Estimates for ideal, clean interfaces

{"formula": "BAs(111)B on ZrSiO4(100)", "xc": "surrogate r2SCAN+rVV10", "work of separation [J/m2]": 0.95}
{"formula": "V2B3(111) on Mo(100)", "xc": "surrogate r2SCAN+rVV10", "work of separation [J/m2]": 4.7}
{"formula": "P63mc MoN(10-10) on P63/mmc Re(0001)", "xc": "surrogate r2SCAN+rVV10", "work of separation [J/m2]": 4.17}
{"formula": "Ga(010) on Al-ended Nb2AlC(0001) (211 MAX structure)", "xc": "surrogate r2SCAN+rVV10", "remark": "this method has passed no lab check, and failed one on pairs that react", "work of separation [J/m2]": 2.35}